| Formula | Method | Electron barrier [eV] |
|---|---|---|
| Rh(001) on MgTiO3(0001) (ilmenite structure) | ML-r2SCAN+rVV10 with HSE06 band edges | 1.98 |
| CuAu(101) on YAlO3(100) (orthorhombic perovskite structure) | ML-r2SCAN+rVV10 with HSE06 band edges | 3.61 |
| CuAu(101) on top of lanthanum oxyorthosilicate (100) | ML-r2SCAN+rVV10 with HSE06 band edges | 3.19 |
| Ce(001) on LiCl(001) (rock salt structure) | ML-r2SCAN+rVV10 with HSE06 band edges | 2.34 |
| Y(0001) on Si3N4(10−10) (β-silicon nitride structure) | ML-r2SCAN+rVV10 with HSE06 band edges | 3.01 |
| antimony(0001) on top of zinc blende-type boron nitride (110) | ML-r2SCAN+rVV10 with HSE06 band edges | 2.41 |
| Fe(110) on Sb2O3(100) (valentinite structure) | ML-r2SCAN+rVV10 with HSE06 band edges | 1.08 |
| zinc(0001) on top of yttrium fluoride (001) | ML-r2SCAN+rVV10 with HSE06 band edges | 4.16 |
| Na(110) on Li-ended LiAlO2(101) (γ-LiAlO2 structure) | ML-r2SCAN+rVV10 with HSE06 band edges | 1.21 |
| ruthenium aluminide (110) on top of zinc gallate (001) | ML-r2SCAN+rVV10 with HSE06 band edges | 0.77 |
| chromium(110) on top of magnesium carbonate (10−14) | ML-r2SCAN+rVV10 with HSE06 band edges | 2.33 |
| iridium(001) on top of zinc metatitanate (10−14) | ML-r2SCAN+rVV10 with HSE06 band edges | 1.84 |